Calculated results with some random noise added

Ge (germanium), aluminum–fluorine defect pair (Al_Ge–F_i) by approximate HSE => binding energy (positive if they attract) (Al_Ge(-1) + F_i(-1) → Al_Ge–F_i(-2)) 0.71 eV
hexagonal boron nitride, nitrogen–hydrogen defect pair (N_B–H_i) by approximate HSE => binding energy (positive if they attract) (Fermi level at mid-gap) 1.81 eV
Si (silicon), lanthanum hopping between interstitial positions, charge state +3 by approximate r²SCAN (remark: At the highest saddle the closed shell isn't the lowest electronic state; If the spin changes on the way, to 2 unpaired electrons, the barrier in r2SCAN could be as low as 0.94 eV; If the spin changes on the way, to 2 unpaired electrons, the barrier in HSE06 could be as low as 1.17 eV) => migration barrier (in all three dimensions) 1.13 eV
4H-SiC [P63mc], B on Si's site next to B on Si's site by approximate HSE => binding energy (positive if they attract) (B_Si(-1) + B_Si(0) → B_Si–B_Si(-1)) 0.24 eV
rutile germanium oxide, manganese hopping between interstitial positions, charge state +3, unpaired electrons: 4 by approximate r²SCAN => migration barrier (along [0 0 1]) 0.57 eV
ZnO (zinc(II) oxide), magnesium hopping between interstitial positions, charge state +2 by approximate HSE => migration barrier (within the (0 0 1) plane) 0.89 eV
InGaZnO4 (IGZO) [P2/m, monoclinic], lithium replacing zinc (Li_Zn), ordered alloy phase by approximate HSE => transition level below conduction band (+1/0) 2.65 eV
monoclinic zirconium oxide, aluminum–lanthanum defect pair (Al_Zr–La_Zr) by approximate HSE (remark: the host may rearrange around Al_Zr–La_Zr(0)) => binding energy (positive if they attract) (between neutral defects) 2.11 eV